Estimated by a model fitted to DFT

surrogate r2SCAN+rVV10 run on film of Pd(110) on K₂PdCl₄(100) (remark: this method failed a lab check: work of separation) finished: work of separation = 0.8 J m⁻²